## orthorhombic Nb2InS5 (Cmcm, #63)
ML-HSE results
predicted energy gap: 0.00 eV

## YF3(010)–La(001) interface
ML-r2SCAN+rVV10 with HSE06 band edges results
ΦBn: 2.35 eV

## Te0.53Se0.35Ge0.12 glass
ML-r²SCAN results
remark: a learned potential made the glass
εs: 21.1

## Zr3Ir on 3C-SiC(110)
ML-r²SCAN results
specific interface energy γi: 1.22 J/m2

## AlGaAs2(001)–Cu2Sb interface
ML-r2SCAN with HSE06 band edges results
remark: this method failed a lab check
ΦBn: 1.01 eV

## tetragonal K2CdGeTe4 (I-42m, #121)
ML-r²SCAN results
optical dielectric constant calculated with r2SCAN: 6.95

## YB12(100) (Fm-3m) deposited on BaZrO3(110) (Pm-3m)
ML-r2SCAN+rVV10 with HSE06 band edges results
remark: this method failed a lab check
ΦBn: 0.77 eV

## tetragonal ordered ZnIr2Ga0.5Al0.5 (P4/mmm, #123)
ML-r²SCAN results
plasma frequency ωp: 6.77 eV

## Al2O3 covered by MoRe
ML-r²SCAN results
remark: a learned potential made the glass
unrelaxed interfacial separation energy per unit area: 2.38 J/m2

## tetragonal Tl2Ag2Hg7Br4Cl14 (I-4, #82)
ML-r2SCAN+rVV10 results
effective mass of holes: 5.1 m_0

## monoclinic AgAuGa2Te2Se2 (C2, #5)
ML-r2SCAN+rVV10 results
ΔHf: -0.32 eV atom⁻¹

## OsB2 on Si(001)
ML-r2SCAN with HSE06 band edges results
remark: this method failed a lab check
ΦBn: 0.55 eV